Surrogate-model predictions for materials that may not exist (not calculations):

## rhombohedral As2LaLi3 (space group R-3m, No. 166)
ML-HSE results
predicted VBM–CBM gap: 0.99 eV

## tetragonal Be2CdS4Zn (space group I-42m, No. 121)
ML-HSE06 with spin-orbit coupling results
predicted VBM–CBM gap: 3.75 eV

## orthorhombic AsCeS4 (space group Pmm2, No. 25)
ML-HSE results
predicted VBM–CBM gap: 2.26 eV

## rhombohedral ClSTm (space group R-3m, No. 166)
ML-HSE results
remark: 4f levels left out
predicted VBM–CBM gap: 3.88 eV

## monoclinic BBe3O7Ta (space group P2_1/m, No. 11)
ML-HSE results
predicted VBM–CBM gap: 5.16 eV

## NpGa3Br2F7 (space group C2/m)
ML-GW (G0W0 from r²SCAN) results
predicted VBM–CBM gap: 3.07 eV

## monoclinic Al7C14GeSi10 (space group C2/c, No. 15)
ML-HSE results
predicted VBM–CBM gap: 0.17 eV

## CsSn4O7N (space group C2/c)
ML-HSE results
predicted VBM–CBM gap: 2.98 eV

## monoclinic Co5O14Sr5 (space group C2, No. 5)
ML-HSE results
predicted VBM–CBM gap: 2.46 eV

## trigonal Ge3Se8Sr2 (space group P-3, No. 147)
ML-G0W0 with spin-orbit coupling results
predicted VBM–CBM gap: 2.54 eV

## tetragonal K2Li2SSe (space group P4/nmm, No. 129)
ML-HSE results
predicted VBM–CBM gap: 3.74 eV

## monoclinic FNa15O24Pb8 (space group Cm, No. 8)
ML-HSE results
predicted VBM–CBM gap: 2.09 eV

## monoclinic C4H5CuN2S3 (space group C2/c, No. 15)
ML-HSE results
predicted VBM–CBM gap: 2.60 eV

## Sr2BiTaO6 (space group Pmma)
ML-HSE results
predicted VBM–CBM gap: 3.38 eV

## Ge3TeSe2 (space group P3m1)
ML-HSE06+D3 results
predicted VBM–CBM gap: 0.70 eV

## rhombohedral Na2O12Te3Zr (space group R-3m, No. 166)
ML-HSE results
predicted VBM–CBM gap: 3.71 eV

## triclinic KMo2O10Sb2 (space group P-1, No. 2)
ML-HSE results
predicted VBM–CBM gap: 2.54 eV

## tetragonal As4Ca2MgZn3 (space group P4_2/mcm, No. 132)
ML-HSE results
predicted VBM–CBM gap: 0.99 eV

## tetragonal AgGaTe4Zn2 (space group I-42m, No. 121)
ML-HSE results
predicted VBM–CBM gap: 1.70 eV

## monoclinic CuO6Rb2Ti2 (space group C2/m, No. 12)
ML-HSE results
predicted VBM–CBM gap: 3.74 eV

## monoclinic EuLiLuS3 (space group Cm, No. 8)
ML-HSE results
predicted VBM–CBM gap: 1.37 eV

## Sr2EuP2C2O6 (space group P21/c)
ML-HSE results
predicted VBM–CBM gap: 2.81 eV

## FrInP2S6 (space group Fdd2)
ML-HSE results
predicted VBM–CBM gap: 3.37 eV

## Lu2MnSe5 (space group Fmmm)
ML-G0W0 with spin-orbit coupling results
predicted VBM–CBM gap: 0.57 eV

## monoclinic Cl9Mo2N (space group P2_1/c, No. 14)
ML-G0W0 from HSE06 with spin-orbit coupling results
predicted VBM–CBM gap: 3.41 eV

## C13H13ClO3Se (space group P-1)
ML-HSE results
predicted VBM–CBM gap: 4.01 eV

## monoclinic CuMnP2Zn (space group P2/m, No. 10)
ML-HSE results
predicted VBM–CBM gap: 0.00 eV

## monoclinic Nb2NiO12SiTi2 (space group P2_1/m, No. 11)
ML-HSEsol results
predicted VBM–CBM gap: 3.75 eV

## Cr(PF6)2 (space group P-1)
ML-HSE results
predicted VBM–CBM gap: 4.36 eV

## Ba2NiP2IrO10 (space group C2/m)
ML-QSGW results
predicted VBM–CBM gap: 3.50 eV

## monoclinic BaGeSe4Sr (space group P2_1/m, No. 11)
ML-HSE results
predicted VBM–CBM gap: 2.44 eV

## tetragonal MgSr3Te4 (space group I-42m, No. 121)
ML-HSE06+D3 results
predicted VBM–CBM gap: 2.81 eV